In0.9375Ga0.0625As0.875P0.125/In0.5Al0.5As0.5P0.5 on InP(001)
functional: ML-HSE06 + SOC
remark: this method failed a lab check
CBO (In0.5Al0.5As0.5P0.5 − In0.9375Ga0.0625As0.875P0.125): 0.86 eV